formula	symmetry	theory	vibrational free energy (600 K) [meV/atom]
VCu3Te4	Pmm2, #25	ML-DFT-r2SCAN	-191
Ba4Mn9Bi2Ru2O19	P-1	ML-r²SCAN+U	-92
α-MnCl2·4H2O	-	ML-r²SCAN+U	87
Zn2BaSe2S	Cmc21, #36	ML-r²SCAN+rVV10	-187
Ca3MnGe2O9	P-3m1	ML-r²SCAN+U	-37
Ba2ScBO5	Imma	ML-DFT-r2SCAN	-56
BiGaCo2Nb2	I-42d, #122	ML-DFT-r2SCAN	-132
Cs(HF)(H2AsO4)	Pna21	ML-DFT-r2SCAN	3